Learned estimates of DFT results for materials that may not exist:

[ML-r²SCAN] intermetallic WLa3 (R-3m): ωp,min = 2.7 eV
[ML-r²SCAN] intermetallic Pd3Pt4Al (I4/mmm): ωp,min = 3.5 eV
[ML-r²SCAN] intermetallic YMnAl5 (P4/mmm): ωp,min = 3.1 eV
[ML-r²SCAN] intermetallic AlInPd4Ru2 (P2/m): ωp,min = 3.5 eV
[ML-r²SCAN] intermetallic Lu3Mg3Rh2Al (P-62m): ωp,min = 3.0 eV
[ML-r²SCAN] Ba2AuIn4Bi3 (P-4m2): ωp,min = 1.3 eV
[ML-r²SCAN] intermetallic Y3Ag11 (Immm): ωp,min = 3.5 eV
[ML-r²SCAN] intermetallic Ti4FePt5 (P4/mmm): ωp,min = 3.5 eV
[ML-r²SCAN] Y2Rh3IrNi4 (P-4m2): ωp,min = 2.7 eV
[ML-r²SCAN] copper mercury gallium telluride CuHg2GaTe4 (I-4): ωp,min = 0.6 eV
[ML-r²SCAN] intermetallic Ca4PdGa3 (Pmm2): ωp,min = 1.9 eV
[ML-r²SCAN+rVV10] La6Al2Si3Ni12 (P1): ωp,min = 1.7 eV
[ML-r²SCAN] holmium rhodium germanide HoRh6Ge4 (P-6m2): ωp,min = 2.9 eV
[ML-r²SCAN] Ti2AlRh (P21/m): ωp,min = 2.0 eV
[ML-r²SCAN+rVV10] Cu4Se3 (Cmme): ωp,min = 2.2 eV
[ML-r²SCAN+rVV10] bismuth indium selenide BiIn2Se3 (P-3m1): ωp,min = 2.8 eV
[ML-r²SCAN] intermetallic HfTaW14 (Cmmm): ωp,min = 5.7 eV
[ML-r²SCAN] intermetallic Hf2NbNi (P4/mmm): ωp,min = 3.7 eV
[ML-r²SCAN] intermetallic MgAu4Zn2Al (R-3m): ωp,min = 8.1 eV
[ML-r²SCAN] La4Mg3Ni2 (P2/m): ωp,min = 2.2 eV
[ML-r²SCAN] trimanganese diphosphide (Mn3P2) (C2/m): ωp,min = 1.6 eV
[ML-r²SCAN] lead nickel germanide Pb4NiGe (I422): ωp,min = 4.1 eV
[ML-r²SCAN] intermetallic BaRh2InGa (P4/nmm): ωp,min = 2.6 eV
[ML-r²SCAN] intermetallic Ba2Ni (Pnnm): ωp,min = 1.3 eV